Estimates from a network trained on simulations for possibly hypothetical materials

According to ML-r²SCAN, amorphous Fe77Y16Ta7 (remark: a learned potential made the glass) has a formation energy per atom of 0.1 eV/atom.

At the ML model of a dielectric-dependent hybrid + spin-orbit coupling level, PbHf0.25Ti0.75O3/BiInO3 on a (001) KTa0.25Nb0.75O3 substrate (remark: this method failed a lab check) shows a barrier height for electrons going from PbHf0.25Ti0.75O3 to BiInO3 of 1.0 eV.

According to ML-r2SCAN+rVV10 with HSE06 band edges, a film of Pm-3m Sc3InN(110) on C2/c CaGa4O7(110) (remark: this method failed a lab check) has an n-type barrier height of 0.2 eV.

At the ML-r²SCAN level, the (20-1) surface of YBi7Si8O28 (C2) (from the bulk band edges) shows a valence band maximum below the vacuum level of 6.7 eV.

At the ML-r²SCAN level, Y2TiO5 (Pnma, orthorhombic) (remark: without LO-TO splitting) shows a highest-frequency Γ mode without LO–TO splitting of 841 1/cm.

According to ML-r2SCAN+rVV10 with HSE06 band edges, H_i in SrCuScTe2Se (Cmcm, orthorhombic) (in the growth limit that most favours this defect) (remark: further charges may be stable) has a defect formation energy at mid-gap of 2.0 eV.

According to ML-r2SCAN+rVV10 with HSE06 band edges, Nb on W's site in WMoSe4 (P-6m2) (in the growth that favours it most) (remark: further charges may be stable) has a defect formation energy at mid-gap of -0.3 eV.

According to ML-r2SCAN+rVV10, a-Nb2O5–HfO2 (73.9 mol% Nb2O5, 26.1 mol% HfO2) (remark: a learned potential made the glass) has a Young's modulus (Y) of 73 GPa.